Surrogate-model predictions

Compound & Theory & Remark & Interfacial work of separation [J m-2] \\
\hline
Ir$_{2}$Si(100) (Pnma)/ZrSe$_{3}$(001) (P2$_{1}$/m) junction & estimated r²SCAN+rVV10 & this method failed a lab check: work of separation & 1.91 \\
HfN(100) (Fm$\bar{3}$m)/Co(100) (Fm$\bar{3}$m) junction & estimated r²SCAN+rVV10 & - & 3.17 \\
ScTe(10$\bar{1}$0) (P6$_{3}$/mmc)/Pt(110) (Fm$\bar{3}$m) junction & estimated r²SCAN+rVV10 & - & 2.69 \\
Ti$_{2}$InN(0001) (P6$_{3}$/mmc)/PtIn$_{2}$(111) (Fm$\bar{3}$m) junction & estimated r²SCAN+rVV10 & - & 3 \\
Nb(110) (Im$\bar{3}$m)/ZrTe$_{5}$(010) (Cmcm) junction & estimated r²SCAN+rVV10 & - & 1.72 \\
TiAl(001) (P4/mmm)/Rh(100) (Fm$\bar{3}$m) junction & estimated r²SCAN+rVV10 & - & 6.55 \\
Mo$_{2}$C(010) (Pbcn)/AgAlSe$_{2}$(101) (I$\bar{4}$2d) junction & estimated r²SCAN+rVV10 & this method failed a lab check: work of separation & 2.18 \\
PtAl(100) (P2$_{1}$3)/Pt$_{2}$Ge(10$\bar{1}$0) (P$\bar{6}$2m) junction & estimated r²SCAN+rVV10 & - & 3.08 \\
NbPd$_{3}$(112) (I4/mmm)/BiGaO$_{3}$(010) (Pcca) junction & estimated r²SCAN+rVV10 & this method failed a lab check: work of separation & 1.49 \\
FePt(100) (P4/mmm)/WO$_{3}$(001) (P4/nmm) junction & estimated r²SCAN+rVV10 & this method failed a lab check: work of separation & 1.3 \\
P63/mmc Zn(0001) on Fm-3m AcH2(110) & estimated r²SCAN+rVV10 & - & 1.27 \\
Dy(10$\bar{1}$0) (P6$_{3}$/mmc)/ScS(100) (Fm$\bar{3}$m) junction & estimated r²SCAN+rVV10 & - & 1.45 \\
Li$_{3}$Sb(111) (Fm$\bar{3}$m)/AlAs(111)A (F$\bar{4}$3m) junction & estimated r²SCAN+rVV10 & - & 1.1 \\
Al(111) (Fm$\bar{3}$m)/YCu$_{5}$(10$\bar{1}$0) (P6/mmm) junction & estimated r²SCAN+rVV10 & - & 2.44 \\
Ti$_{4}$O$_{5}$(001) (I4/m)/Fe$_{3}$Al(100) (Fm$\bar{3}$m) junction & estimated r²SCAN+rVV10 & - & 3.95 \\
HfTe$_{5}$(010) (Cmcm)/PrNbO$_{4}$(22$\bar{1}$) (C2/c) junction & estimated r²SCAN+rVV10 & this method failed a lab check: work of separation & 0.37 \\
ThN(111) (Fm$\bar{3}$m)/LaZn(110) (Pm$\bar{3}$m) junction & estimated r²SCAN+rVV10 & - & 2 \\
HoTl(111) (Pm$\bar{3}$m)/Cu(100) (Fm$\bar{3}$m) junction & estimated r²SCAN+rVV10 & - & 2.39 \\
Pm-3m RuAl(100) on Pbcn FeAl3Si2(110) & estimated r²SCAN+rVV10 & - & 5.47 \\
NdCd(100) (Pm$\bar{3}$m)/ZnO(10$\bar{1}$0) (P6$_{3}$mc) junction & estimated r²SCAN+rVV10 & this method failed a lab check: work of separation & 2.56 \\
P63/mmc Ru(10-10) on Pnna SnWO4(010) & estimated r²SCAN+rVV10 & this method failed a lab check: work of separation & 1.33 \\
F-43m NiMnSb(100) on Cmcm Sr3Sn2O7(100) & estimated r²SCAN+rVV10 & this method failed a lab check: work of separation & 1.77 \\
ThN(100) (Fm$\bar{3}$m)/Ta$_{3}$B$_{2}$(100) (P4/mbm) junction & estimated r²SCAN+rVV10 & - & 2.37 \\
C2/c BiVO4(110) on P-3m1 CaZn2As2(10-11) & estimated r²SCAN+rVV10 & - & 0.71 \\
Ta(100) (Im$\bar{3}$m)/BiOF(001) (P4/nmm) junction & estimated r²SCAN+rVV10 & this method failed a lab check: work of separation & 1.43 \\
Immm Ti3B4(001) on P63/mmc NiSb(0001) & estimated r²SCAN+rVV10 & - & 4.19 \\
R-3m CuAlO2(11-20) on P42/m La2Pd2O5(110) & estimated r²SCAN+rVV10 & - & 1.61 \\
LaCuOSe(101) (P4/nmm)/CaMg$_{2}$Sb$_{2}$(0001) (P$\bar{3}$m1) junction & estimated r²SCAN+rVV10 & - & 0.94 \\
LaRhO$_{3}$(001) (Pnma)/AlP(110) (F$\bar{4}$3m) junction & estimated r²SCAN+rVV10 & - & 2.62 \\
SnO$_{2}$(100) (P4$_{2}$/mnm)/GaGeTe(0001) (R$\bar{3}$m) junction & estimated r²SCAN+rVV10 & - & 0.31 \\
TiNiSn(110) (F$\bar{4}$3m)/SrS$_{2}$(112) (I4/mcm) junction & estimated r²SCAN+rVV10 & - & 2.28 \\
Pt$_{2}$Si$_{3}$(10$\bar{1}$0) (P6$_{3}$/mmc)/TiAl$_{3}$(001) (I4/mmm) junction & estimated r²SCAN+rVV10 & - & 3.06 \\